Q: What does ML-HSE06 give for TaCrO₄ (space group No. 141)?
A: The predicted VBM–CBM gap is 3.34 eV.

Q: What does ML-HSE06 give for Ti₂VC₂ (space group No. 12)?
A: The predicted VBM–CBM gap is 0.00 eV.

Q: What does ML-DD-RSH-CAM with r²SCAN's spin-orbit coupling give for Cs₄PbLa₃ (space group No. 218)?
A: The predicted VBM–CBM gap is 0.65 eV.

Task: estimate the ML-HSE06 result for barium molybdate (space group No. 12).
Answer: predicted VBM–CBM gap 5.69 eV

Task: estimate the ML-HSE06+D3 result for CdZnO₂ (space group No. 33).
Answer: predicted VBM–CBM gap 1.66 eV

Q: What does ML-HSE06 give for Cs₃Tl₉CrRh₃Cl₂₄ (space group No. 12)?
A: The predicted VBM–CBM gap is 2.26 eV.

Q: What does ML-HSE06 give for FrYCl₄ (space group No. 15)?
A: The predicted VBM–CBM gap is 6.06 eV.

Task: estimate the ML-HSE06 result for Na₁₆Mg₂Zr₂SnO₁₆ (space group No. 2).
Answer: predicted VBM–CBM gap 4.15 eV

Q: What does ML-G0W0 with spin-orbit coupling give for TlSbP2S6 (space group P21)?
A: The predicted VBM–CBM gap is 3.04 eV.

Q: What does ML-HSE06 give for O₄N₆ (space group No. 64)?
A: The predicted VBM–CBM gap is 2.64 eV.

Task: estimate the ML-HSE06 result for Ba₂YO₃Br (space group No. 129).
Answer: predicted VBM–CBM gap 4.89 eV

Task: estimate the ML-HSE06 result for Ta₂Ga₁₅Ag₉Se₆S₂₆ (space group No. 15).
Answer: predicted VBM–CBM gap 1.89 eV

Task: estimate the ML-HSE06 result for SbTe₃ (space group No. 2).
Answer: predicted VBM–CBM gap 0.25 eV

Task: estimate the ML-HSE06 result for K₂TlYCl₆ (space group No. 14).
Answer: predicted VBM–CBM gap 5.38 eV

Task: estimate the ML-HSE06 result for AgCd₂GaSe₄ (space group No. 6).
Answer: predicted VBM–CBM gap 0.36 eV

Task: estimate the ML-HSE06 result for Cs₂WO₂F₄ (space group No. 2).
Answer: predicted VBM–CBM gap 5.79 eV